Learned estimates of DFT results:

Within ML-r2SCAN, Y4CuIr2 (R-3m, no. 166) is found to have a resistivity times mean free path of 14.9 ×10⁻¹⁶ Ω m².
Within ML-r2SCAN, FeRu2 (Fddd) is found to have a resistivity times mean free path of 12.2 ×10⁻¹⁶ Ω m².
LaRh4Pd2 (Cmmm) was studied in ML-r2SCAN, where its resistivity times mean free path equals 9.9 ×10⁻¹⁶ Ω m².
CuSc3Sr4 (Pmm2, no. 25) was studied in ML-r2SCAN, where its resistivity times mean free path equals 43.4 ×10⁻¹⁶ Ω m².